Machine-learning estimates for real and hypothetical materials:

- copper(111) in contact with lead(II) oxide (001): ML-r²SCAN+rVV10 (remark: this method failed a lab check) ideal work of separation (W_sep) 0.74 J/m2
- aluminum(001) in contact with vanadium monoboride (101): ML-r²SCAN+rVV10 (remark: this method failed a lab check) ideal work of separation (W_sep) 3.38 J/m2
- Cu3Au(111) in contact with hafnium silicate (101): ML-r²SCAN+rVV10 (remark: this method failed a lab check) ideal work of separation (W_sep) 1.07 J/m2
- palladium(001) in contact with molybdenum disilicide (101): ML-r²SCAN+rVV10 (remark: this method failed a lab check) ideal work of separation (W_sep) 4.47 J/m2
- nickel monoaluminide (110) in contact with O-terminated PdCoO2(0001): ML-r²SCAN+rVV10 (remark: this method failed a lab check) ideal work of separation (W_sep) 3.31 J/m2
- Na(110) on ScPO4(100) (zircon structure): ML-r²SCAN+rVV10 (remark: this method failed a lab check) ideal work of separation (W_sep) 0.56 J/m2
- Cu(001) on Cu2O(111) (cuprite structure): ML-r²SCAN+rVV10 (remark: this method failed a lab check) ideal work of separation (W_sep) 2.17 J/m2
- lithium(110) in contact with magnesium oxide (001): ML-r²SCAN+rVV10 (remark: this method failed a lab check) ideal work of separation (W_sep) 0.59 J/m2